ML-DD-RSH-CAM predicts that an O-site vacancy (V_O) in Ni2 O7 Ta2 [C2/m] (remark: further charges may be stable) has a trap level E_t − E_v (+/0) of 4.37 eV.